These calculated values have been blurred a little, so none is exact.

Approximate HSE06 | C on O's site next to Mg on Hf's site in monoclinic HfO2 (P21/c) | metastable (1−/2−) level relative to the valence band maximum | about 4.20 eV
Next is monolayer LaOCl stacked on monolayer PdS2 (remark: this method failed a lab check: barrier for holes), where approximate r2SCAN+rVV10 with HSE06 band edges puts the valence band offset (bottom layer relative to the top layer) at 2.14 eV.
With exchange and correlation described by approximate r²SCAN, the binding energy (positive = bound) for C_{O}[6+] + N_{O}[1+] ⇌ (C_{O}–N_{O})[7+] for C_{O}-N_{O} in monoclinic hafnium oxide (P21/c, #14) (remark: C_O–N_O(+7) may not be converged; the host may rearrange around C_O(+6); C_O(+6) may not be converged; a level of C_O–N_O may be missing) is about 0.28 eV.
Method: approximate r2SCAN (VASP, relaxed, spin orbit: False); property: segregation energy with respect to a bulk site; structure: a-Ti0.50Si0.50/Si interface model 14 with Sb_Si in plane 4 (site 1, 4 Si in the first shell); value: about -0.54 eV.
Approximate HSE06 (1−/2−) level's depth below the conduction band minimum for V_{Mg} in periclase (magnesium oxide): 4.85 eV.
The E(As site, bulk In0.25Ga0.75As) − E(main interface site) for Bi incorporated on the As sublattice at the In0.25Ga0.75As-on-GaAs(001) interface (impurity sheet density 1.56×10¹⁴ cm⁻²), according to approximate r²SCAN, is about 0.04 eV.
Entry for NbAu2(10-10) (P6/mmm)/HfZrO4(110) (P-1) [baddeleyite (110)] (remark: this method failed a lab check: a barrier's change between two metals on one substrate): approximate r2SCAN+rVV10 with HSE06 band edges Schottky barrier to the valence band = 3.97 eV.
Approximate r2SCAN+rVV10 with HSE06 band edges Schottky barrier to the conduction band for K(110) on CaO(001) (rock salt structure): about 2.22 eV.
Next is Ga on Si's site next to interstitial F in zinc-blende SiGe (F-43m, an ordered alloy) (remark: Ga_Si–F_i can rearrange into a lower defect; F_i can rearrange into a lower defect), where approximate HSE06 puts the binding energy (positive = bound) for Ga_{Si}[1−] + F_{i}[1−] ⇌ (Ga_{Si}–F_{i})[2−] at about -0.2 eV.
Approximate r2SCAN+rVV10 | Pd2Ge(10-10) (P-62m) on top of SrMg2N2(10-11) (P-3m1) (remark: this method failed a lab check: work of separation) | work of separation | about 1.43 J m-2
With the approximate HSE06+SOC functional, the valence band offset (first layer relative to the second layer) for In0.4375Ga0.5625P0.875Sb0.125/Al0.375Ga0.625As0.625P0.375 on a (001) GaAs substrate works out to about 0.30 eV.
Next is HfTl on amorphous SiO2 (remark: a learned potential made the glass), where approximate r²SCAN puts the unrelaxed Wad at about 0.05 J m-2.
For Na_{Sr}-V_{O} in tetragonal strontium titanate (remark: sensitive to the host's soft mode; the perfect host can distort, which the reference lacks), the binding energy (positive = bound) for neutral defects expected from approximate HSE06 is about 3.08 eV.
The approximate r2SCAN (VASP, relaxed) prediction for the segregation energy with respect to a bulk site of the phosphorus impurity occupying germanium site 3 in plane 3, surrounded by 3 Ge and 1 Si, at an amorphous Ti0.33(Si,Ge)0.67 contact on Si0.5Ge0.5 (sample 4) is about 0.0 eV.
System: Sb migration by the interstitial mechanism in Ga2O3 (C2/m, β-phase, charge +3); functional: approximate r²SCAN; migration barrier along [0 1 0]: about 1.05 eV.
Going by approximate r2SCAN with HSE06 band edges, the Schottky barrier to the conduction band for ZrIr2 on N-terminated diamond(001) (remark: this method failed its lab check) should be 3.30 eV.
